Estimated by a model fitted to DFT

According to surrogate r2SCAN+rVV10, Fm-3m NdS(100) on R-3m RbTbSe2(10-11) (remark: this method failed a lab check: work of separation) has a work of separation of 0.6 J/m².
According to surrogate r2SCAN+rVV10, cubic germanium telluride (100) on cubic hafnium oxide (111) has a work of separation of 0.5 J/m².
According to surrogate r2SCAN+rVV10, orthorhombic ScAlN$_2$ (110) [wurtzite (10-10)] on rhombohedral barium hexafluorogermanate (01$\bar{1}$2) has a work of separation of 1.1 J/m².
According to surrogate r2SCAN+rVV10, Pm-3m LaAlO3(110) on P-3m1 BaMg2As2(0001) has a work of separation of 1.2 J/m².
At the surrogate r2SCAN+rVV10 level, Fm-3m TiN(100) on P6/mmm NdGa2(10-12) shows a work of separation of 1.6 J/m².
According to surrogate r2SCAN+rVV10, trigonal BaMg$_2$P$_2$ (10$\bar{1}$1) on α-Mg$_3$Sb$_2$ (10$\bar{1}$1) has a work of separation of 1.1 J/m².
At the surrogate r2SCAN+rVV10 level, Fd-3m NdMg2(111) on P63/mmc Nb2GaC(0001) shows a work of separation of 3 J/m².
According to surrogate r2SCAN+rVV10, cubic bismuth stannate (110) on orthorhombic calcium titanate (100) has a work of separation of 0.9 J/m².